Estimated by a model fitted to DFT

Formula; Functional; W_sep [J m-2]
Nb3Au(110) (Pm-3n) covered by NiSi2(110) (Fm-3m); ML-predicted r2SCAN+rVV10; 4.47